Surrogate-model predictions

monoclinic HfO2, calcium–calcium complex (Ca_Hf–Ca_Hf) | ML-estimated hybrid DFT (HSE06) (remark: shallow levels aren't counted) | transition level ε(2-/4-) measured from the VBM: 2.04 eV